Estimates, from a fitted model

Columns: ML-estimated Debye temperature [kelvin]; ML-estimated fusion temperature [K]
Pt₂CoTe₂ (P2₁/m, #11): 208, 1249
SnCrTe₃: 181, 1003
MgPd1.25Sb0.85Si0.15: 251, 1316
ZnHoGd: 201, 1242
Pd₂La: 218, 1627
Mn₂Cs₃Br₇: 127, 845
Au₀.₂₈Pd₀.₇₂Te₂: 196, 958
Eu0.623Ca0.267Ir4Si12: 363, 1619
Cr₀.₁₁Fe₀.₈₉: 447, 1600
LuNi5Al2: 385, 1558
Ta₂V₂.₈Si₁.₂: 389, 2338
Ca₀.₇₅Ba₀.₂₅AgSb: 229, 1395
BH₁₀C₄O₃: 316, 308
Lu₀.₆₅Dy₀.₃₅FeSi: 327, 1771
Ni₄Sb₅S: 279, 1190
CeAs3Ir: 282, 1603